{"formula": "CsPrS2", "sg": "P63/mmc", "xc": "ML-r2SCAN+rVV10", "remark": "4f levels left out", "band gap pressure coefficient [meV/GPa]": -37}
{"formula": "barium manganese iridium oxide Ba4MnIr3O12", "sg": "C2/m", "xc": "ML-r²SCAN", "Debye-averaged speed of sound [km/s]": 2.79}
{"formula": "Sr2AuSi3", "sg": "Fmmm", "xc": "ML-r²SCAN", "ε′(633 nm)": 11.6}
{"formula": "CaZn5Pd7", "sg": "Imm2", "xc": "ML-r²SCAN", "total solar absorptance of an opaque surface [%]": 35.0}